According to ML-DD-r²SCANH with spin-orbit coupling, triclinic AgBeSi₃As₅ (P1) has an estimated band gap of 1.31 eV.
According to ML-r²SCAN+rVV10, monolayer MoSSe (Se side down) contacted by Al(110) has a unrelaxed work of separation of 0.60 J/m².
According to an ML model of a dielectric-dependent hybrid with spin–orbit coupling, the interface of β-Al₀.₅In₀.₂₅Ga₁.₂₅O₃ with β-(AlₓGa₁₋ₓ)₂O₃ (x = 0.625) on a (010) β-Al₀.₂₅Ga₁.₇₅O₃ substrate (remark: this method failed a lab check) has an electron barrier from the first layer into the second of 1.10 eV.
According to ML-r²SCAN with HSE06's shift, a-Zr₀.₆₂Al₀.₃Si₀.₀₈O₁.₈₅ (remark: a learned potential made the glass; this method failed a lab check) has an estimated Tauc gap of 5.31 eV.
According to ML-r²SCAN+rVV10, bilayer Nb2NiSe6 (remark: this method failed a lab check) has a work of separation of 0.347 J/m².
At the ML-r²SCAN+rVV10 level, amorphous Al35Sb12Se25S28 (remark: a learned potential made the glass) shows a Young's modulus of 42.0 GPa.
According to an ML model of a dielectric-dependent hybrid with spin–orbit coupling, the interface of AgTaO₃ with YAlₓIn₁₋ₓO₃ (x = 0.25) on a (001) CaHfO₃ substrate (remark: this method failed a lab check) has an electron barrier from the first layer into the second of 1.52 eV.
At the ML-r²SCAN+rVV10 level, the LiYF₄(112)–Pb(001) interface (remark: this method failed a lab check) shows a work of separation of 0.24 J/m².